According to ML-r2SCAN+rVV10, tetragonal Cs₂KSiF₇ (P4/mbm, No. 127) has an elastic constant (C13) of 22 GPa. According to ML-r²SCAN, orthorhombic YInRu₃ (C222₁, No. 20) has an elastic constant (C13) of 119 GPa. At the ML-r²SCAN level, Ni12Pt5 (R32) shows an elastic constant (C13) of 146 GPa. At the ML-r²SCAN level, monoclinic TiNb₆Ta₂ (C2/m, No. 12) shows an elastic constant (C13) of 141 GPa. According to ML-r2SCAN+U, V7Ni15Ag7Bi2O47 (R-3m) has an elastic constant (C13) of 100 GPa. According to ML-r2SCAN+U, orthorhombic ZnNiCl₄ (Cmmm, No. 65) has an elastic constant (C13) of 20 GPa. According to ML-r²SCAN, Hf3ZrSb2P2 (I4/mmm) has an elastic constant (C13) of 79 GPa. According to ML-r²SCAN, rhombohedral CrCo₁₂B₆ (R3̄m, No. 166) has an elastic constant (C13) of 145 GPa. At the ML-r²SCAN level, monoclinic YMg₅Rh₆ (P2/m, No. 10) shows an elastic constant (C13) of 79 GPa. At the ML-r2SCAN+U and HSE06 level, ZnFeO(VO4) (Cc) shows an elastic constant (C13) of 77 GPa. According to ML-r²SCAN, orthorhombic In₂CrIrO₈ (Cmmm, No. 65) has an elastic constant (C13) of 143 GPa. According to ML-r2SCAN+rVV10, monoclinic C₇H₆CdN₄S₂ (P2₁/c, No. 14) has an elastic constant (C13) of 12 GPa. At the ML-r²SCAN level, Y2Ni3Ga5 (Ibam) shows an elastic constant (C13) of 82 GPa. At the ML-r²SCAN level, Mg9Sn3Ir16Pt3 (P3m1) shows an elastic constant (C13) of 124 GPa. According to ML-r²SCAN, orthorhombic BaZnN₂ (Pmc2₁, No. 26) has an elastic constant (C13) of 44 GPa. According to ML-r²SCAN, Sc4Pd2AgHf (R-3m) has an elastic constant (C13) of 70 GPa. At the ML-r²SCAN level, hexagonal Sc₄Au₂S (P6̄2m, No. 189) shows an elastic constant (C13) of 72 GPa. At the ML-r²SCAN level, orthorhombic ScZr₃Ru₄ (Pmm2, No. 25) shows an elastic constant (C13) of 104 GPa. At the ML-r²SCAN level, CaMn2C2 (Fddd) shows an elastic constant (C13) of 71 GPa. At the ML-r²SCAN level, tetragonal Ca₂Cu₂Ag (P4/mbm, No. 127) shows an elastic constant (C13) of 37 GPa. At the ML-r2SCAN+rVV10 level, monoclinic Ba₄Pt₂Br (C2/m, No. 12) shows an elastic constant (C13) of 14 GPa. At the ML-r²SCAN level, Ta16NbCr3Si12 (I4/mcm) shows an elastic constant (C13) of 110 GPa. According to ML-r²SCAN, orthorhombic TaIr₂Pt₆Rh₈W₂ (Cmmm, No. 65) has an elastic constant (C13) of 225 GPa. At the ML-r²SCAN level, tetragonal BaAuPdGa₂ (P4/mmm, No. 123) shows an elastic constant (C13) of 44 GPa.